Surrogate-model predictions

hexagonal Ti(0001)/rhombohedral Ni₃Se₂(101̄1) | surrogate r2SCAN+rVV10 | interfacial work of separation: 3.4 J m-2
bcc Li(110)/hexagonal ScAl₃C₃(0001) | surrogate r2SCAN+rVV10 (remark: this method failed a lab check: work of separation) | interfacial work of separation: 1.8 J m-2